Approximate values from a learned model for possibly hypothetical materials (not simulated directly):

ML-r2SCAN+rVV10 run on orthorhombic Pd2SnBi (Pmmn, orthorhombic) finished: predicted energy gap = 0.00 eV
ML-HSE06 run on orthorhombic NiVO4 (Imma, orthorhombic) finished: predicted energy gap = 1.72 eV